Estimates for ideal, clean interfaces

cubic TmAu(110)/perovskite lanthanum lutetium oxide (001) interface by ML-estimated r2SCAN+rVV10 (remark: this method failed a lab check: work of separation) => work of separation 1.96 J m⁻²
cubic MgPd(110)/rhombohedral KHoS₂(0001) interface by ML-estimated r2SCAN+rVV10 (remark: this method failed a lab check: work of separation) => work of separation 0.3 J m⁻²